In place of calculations or measurements, all entries below give a machine-learned model's estimate of what the named method would yield. Some random noise has been added.

If estimated HSE06 is used for a Mn-on-Y substitution next to a Sb-on-O substitution in C-type Y2O3, the resulting binding energy (positive if they attract) (between neutral defects) is about 2.31 eV.
Estimated r2SCAN+rVV10 predicts the relaxed film-substrate work of separation for Mo (110) bonded to TiO2-terminated SrTiO3 (001) with 8.2e14 atoms/cm² of O in between (remark: this method failed a lab check: a work of adhesion's change between two substrates) to be 1.1 J/m2.
Using estimated HSE06, we find that the binding energy E_b for neutral pair from neutral constituents (energy released on pairing) for As on Ge's site next to interstitial Pt in zinc-blende SiGe (F-43m, an ordered alloy) is about 0.3 eV.
For an interstitial B atom at the Si (001) face beneath a layer of a-TaYO4 (remark: an idealized interface; a learned potential made the glass), estimated r²SCAN gives the dopant segregation energy (best interface site relative to the semiconductor interior, negative if the interface is preferred) as about -2.70 eV.
Note on a single Zr interstitial at the buried interface of a-SiO2-covered Ge (001) (remark: an idealized interface; a learned potential made the glass): interface segregation energy (referenced to the dopant inside the semiconductor, negative if the best interface site attracts it) with estimated r²SCAN is -5.56 eV.
Evaluating the relaxed work of separation for the Pt (111)/corundum-structured Al2O3 (0001) interface after the addition of B at 0.69 monolayer coverage (remark: this method failed a lab check: a work of adhesion's change between two substrates) with estimated r2SCAN+rVV10 gives 1.2 J/m2.
The work of separation (relaxed separated slabs minus the joined interface, per unit area, with the impurity on its preferred side) for the interface between Al (111) and VB (101) containing 4.4 atoms of Cl per square nanometre (remark: not checked against measurements), according to estimated r²SCAN, is about 1.1 J/m2.
